ML-HSE predicts that thallium indium gallium telluride (Tl2In4Ga4Te19) (P42/mmc) (remark: without LO-TO splitting) has an ω_max(Γ) of 236 1/cm.

ML-r²SCAN+U gives SrMgInO3F (Cc) (remark: without LO-TO splitting) an ω_max(Γ) of 650 1/cm.

ML-PBEsol+U gives Zn3Fe3(AsO4)4 (P21/c) (remark: without LO-TO splitting) an ω_max(Γ) of 884 1/cm.

ML-r²SCAN predicts that Cu3BeS4 (P-43m) (remark: without LO-TO splitting) has an ω_max(Γ) of 504 1/cm.